Output of a DFT surrogate.

## CoBa2O4 [I4/mmm]
ML-r2SCAN results
ΔH_f: -2.2 eV atom⁻¹